Output of a DFT surrogate for possibly hypothetical materials (not simulated directly)

compound; symmetry; theory; estimated band gap [eV]
K2Na3Sb5O15; P-6; ML-HSE06; 3.44
LaTi4BiO11; P21/m; an ML model of an optimally tuned hybrid with spin-orbit coupling; 4.07
Sr6Pd2N; P2_1/c, no. 14; ML-HSE06; 0.00
double perovskite Cs2AgScBr6; -; ML-HSE06; 4.08
Bi10Se3; R-3m; ML-HSE06; 0.00
La3AlCrSe7; P1, no. 1; ML-HSE06; 1.86
ZnGe2S5; Cmcm, no. 63; ML-HSE06; 1.97
CaLaTcSbO6; Pmmm; ML-HSE06; 1.89
Li2ZnSiTe4; I-4; ML-HSE06+D3; 2.36
YCaLa2Te4; P2/m, no. 10; ML-HSE06; 0.00
Mg2P2Te2S3; P-3m1, no. 164; ML-HSE06+D3; 1.21
YScGe2P4; Imm2, no. 44; ML-GW (G₀W₀@HSE06); 0.46
Cu2NiPS4; I-4, no. 82; ML-GW (G₀W₀@r2SCAN); 0.69
Sn4SI6; C2/m, no. 12; ML-HSE06; 1.95
Sc2GeO; I4_1/amd, no. 141; ML-HSE06; 0.00
Ni8Fe7SbO16; C2/m, no. 12; ML-HSE06; 0.93